Zr5SiB2 [I4/mcm], neutral Si vacancy, Si-rich
functional: ML-DFT-r2SCAN
defect formation enthalpy ΔH_f: 4.03 eV

Sr2PtSnO6 [P21/c], Pt on the Sn site (Pt_{Sn})
functional: ML-r²SCAN with HSE06 band edges
remark: further charges may be stable
(+1/0) donor level above the valence band: 0.26 eV

Ba3Mo2Cl8 [C2]
functional: ML-r²SCAN+U and HSE06
ε_∞: 3.34

ScIn2Pd3Pt7Au4 [Cmmm], (111) surface
functional: ML-DFT-r2SCAN
electron work function: 4.74 eV

Hf2TiRu3 [Im-3m]
functional: ML-DFT-r2SCAN
estimated E_g: 0.00 eV

La3NiAg2In3 [P-62m], (10-10) surface plane
functional: ML-DFT-r2SCAN
γ_surf: 1.02 J m-2

BeAl2SiN4 [I-42m], temperature: 300
functional: ML-DFT-r2SCAN
lattice contribution to the thermal conductivity at room temperature (directional average, single isotope per element, r2SCAN + BTE): 124 W m-1 K-1

In0.1875Al0.8125N/Al0.125Ga0.875N on Al0.25Ga0.75N(10−10)
functional: ML-HSE06 + spin-orbit coupling
remark: this method failed a lab check
conduction band lineup (Al0.125Ga0.875N measured from In0.1875Al0.8125N): -0.11 eV